Approximate values from a learned model for known or invented materials

| Crystal | Symmetry | Method | Energy separation of the spin-split valence bands [meV] |
|---|---|---|---|
| Au3Te3Y | I-4c2, no. 120 | ML-r2SCAN + SOC | 26.05 |
| Cl12InMn2Sc2Tl | P312, no. 149 | ML-r2SCAN + SOC | 0.00 |
| K2Po2Zn | Ibam, no. 72 | ML-r2SCAN + SOC | 0.00 |
| FO4ScSe | C2/m, no. 12 | ML-r2SCAN + SOC | 0.00 |
| Cs2Cu2Se6BrCl8 | Cc | ML-r2SCAN + SOC | 2.46 |
| Ca2LuNbO6 | P21/c | ML-r2SCAN + SOC | 0.00 |
| CsGa8PRa2S18 | Pmn2_1, no. 31 | ML-r2SCAN + SOC | 0.05 |
| O3RaSe | Amm2, no. 38 | ML-r2SCAN + SOC | 1.03 |
| C10H16SrO14 | P2/m, no. 10 | ML-r2SCAN + SOC | 0.00 |
| AlCuLa2S5 | Cmc2_1, no. 36 | ML-r2SCAN + SOC | 0.26 |
| CdTe3Zn2 | Cc, no. 9 | ML-r2SCAN + SOC | 0.00 |
| C15H16N2SeS | P21 | ML-r2SCAN + SOC | 0.75 |
| In2Li2Mo3Nd6Se16 | R-3, no. 148 | ML-r2SCAN + SOC | 0.00 |
| Al2PtTe7V2 | P3m1, no. 156 | ML-r2SCAN + SOC | 32.34 |
| LaRb3Te6Y2 | C2/m, no. 12 | ML-r2SCAN + SOC | 0.00 |
| Al2BaTe4 | Cccm, no. 66 | ML-r2SCAN + SOC | 0.00 |
| cesium monosilicide | I4_1/acd, no. 142 | ML-r2SCAN + SOC | 0.00 |
| C12H24CdBr6N4O2 | P-1, no. 2 | ML-r2SCAN + SOC | 0.00 |
| Fe2H13KMg4 | P6_3/mmc, no. 194 | ML-r2SCAN + SOC | 0.00 |
| Mo2NbO8Y | Pca2_1, no. 29 | ML-r2SCAN + SOC | 0.27 |
| lithium beryllium silicate | C222_1, no. 20 | ML-r2SCAN + SOC | 0.02 |
| As2Cs2O6Pb | C2/m, no. 12 | ML-r2SCAN + SOC | 0.00 |
| BiCdF6K | P-31c, no. 163 | ML-r2SCAN + SOC | 0.00 |
| Br3Cl3Cu2Ga2I2 | P1, no. 1 | ML-r2SCAN + SOC | 2.91 |
| Ge8H10Cs4O13 | C2 | ML-r2SCAN + SOC | 0.70 |
| KNaH10C6O8 | C2 | ML-r2SCAN + SOC | 0.01 |
| ReH6CCl3O4 | P222_1, no. 17 | ML-r2SCAN + SOC | 3.54 |
| SnNb2O7 | Cmmm | ML-r2SCAN + SOC | 0.00 |
| sodium permanganate | Pnma, no. 62 | ML-r2SCAN + SOC | 0.00 |
| TlV3O6(SeO3)2 | P63 | ML-r2SCAN + SOC | 0.34 |
| AlSeSi | R-3m, no. 166 | ML-r2SCAN + SOC | 0.00 |
| C2H18ZnN2O12S2 | P-1, no. 2 | ML-r2SCAN + SOC | 0.00 |